# Neural-network predictions for known or invented materials (not calculations)

ML-r2SCAN+rVV10 with HSE06 band edges run on Nowotny–Juza LiZnN(100)/cubic ZrO2(111) finished: valence band offset Ev(LiZnN) − Ev(ZrO2) = 3.21 eV
ML-r2SCAN+rVV10 with HSE06 band edges run on zircon-type TaBO4(110)/cubic InP(110) finished: valence band offset Ev(TaBO4) − Ev(InP) = -3.27 eV
ML-r2SCAN+rVV10 with HSE06 band edges run on NaCl-type NdN(100)/cubic NaCl(100), lattice match 2 (remark: 4f levels left out) finished: valence band offset Ev(NdN) − Ev(NaCl) = 4.07 eV
ML-r2SCAN+rVV10 with HSE06 band edges run on P21/c La2Si2O7(011) on P21/c TaON(100) finished: valence band offset Ev(La2Si2O7) − Ev(TaON) = 0.25 eV